ML estimates for real and hypothetical materials (not first-principles results).

Zn15AlTe8Se8 in Cm, (010) facet by ML-r2SCAN -> surface energy 0.35 J/m2
Y2Zn2Ga3 in Cmcm, (010) surface by ML-r2SCAN -> surface energy 1.20 J/m2
Ba8Si9Ge3Pd4 in Fmmm, (001) facet by ML-r2SCAN -> surface energy 0.69 J/m2
Ti5V4Ge12PdO46 in P1, (11-1) surface by ML-r2SCAN -> surface energy 0.78 J/m2
Nb8Ga3N4 in P-6m2, (0001) facet by ML-r2SCAN -> surface energy 1.92 J/m2
Nb2FeRu3 in P63/mmc, (10-11) surface by ML-r2SCAN -> surface energy 2.72 J/m2
InTa2S4 in P-62m, (30-32) facet by ML-r2SCAN+rVV10 -> surface energy 0.76 J/m2
Ti11Mg4 in P-1, (-111) facet by ML-r2SCAN -> surface energy 1.57 J/m2